{"compound": "Ag3Ga4PS10(11-20) slab", "space_group": "P3m1, trigonal", "system": "from the bulk band edges", "method": "ML-r²SCAN", "ionization potential (IP) [eV]": 5.58}
{"compound": "PbGe3O7(100) slab", "space_group": "P21/m, monoclinic", "system": "from the bulk band edges", "method": "ML-HSE06", "ionization potential (IP) [eV]": 6.37}
{"compound": "VPb2Br6(11-23) slab", "space_group": "R-3, rhombohedral", "system": "from the bulk band edges", "method": "ML-HSE06", "ionization potential (IP) [eV]": 6.17}
{"compound": "Nb2NaPS10(110) slab", "space_group": "C2/c, monoclinic", "system": "from the bulk band edges", "method": "ML-HSE06", "ionization potential (IP) [eV]": 5.85}